Surrogate-model predictions

| compound | space group | system | method | remark | result |
|---|---|---|---|---|---|
| HfZrO<sub>4</sub> (HZO) | Pc, no. 7 | S-on-O substitution neighboring a Ta-on-Hf substitution, chemically ordered alloy | surrogate HSE06 hybrid DFT | shallow levels aren't counted | charge-state transition level (3+/+) referenced to the VBM 1.88 eV |
| alpha-Al2O3 | R-3c | Sn on Al's site next to Y on Al's site | ML-predicted HSE06 hybrid DFT | shallow levels aren't counted | charge-state transition level (2-/3-) referenced to the VBM 8.1 eV |
| GaN (gallium nitride) | - | Zr-on-Ga substitution neighboring a N interstitial | ML-HSE06 hybrid DFT | shallow levels aren't counted | charge-state transition level (2+/+) referenced to the VBM 0.91 eV |
| hexagonal boron nitride | - | Zn-on-B substitution neighboring Ni in an interstitial position | ML-estimated HSE06 hybrid DFT | shallow levels aren't counted | charge-state transition level (+/0) referenced to the VBM 1.79 eV |
| monoclinic hafnium oxide | P2<sub>1</sub>/c, no. 14 | Mg-on-Hf substitution neighboring an O interstitial | estimated HSE06 hybrid DFT | shallow levels aren't counted | charge-state transition level (2-/4-) referenced to the VBM 3.04 eV |
| monoclinic zirconia | - | Fe-on-Zr substitution neighboring a Sc-on-Zr substitution | surrogate HSE06 hybrid DFT | shallow levels aren't counted | charge-state transition level (+/0) referenced to the VBM 0.63 eV |
| cubic diamond (carbon) | - | substitutional N neighboring Cl in an interstitial position | ML-HSE06 hybrid DFT | shallow levels aren't counted | charge-state transition level (0/-) referenced to the VBM 5.1 eV |
| cassiterite (tin dioxide) | - | Mg-on-Sn substitution neighboring Li in an interstitial position | ML-predicted HSE06 hybrid DFT | shallow levels aren't counted | charge-state transition level (+/0) referenced to the VBM 0.57 eV |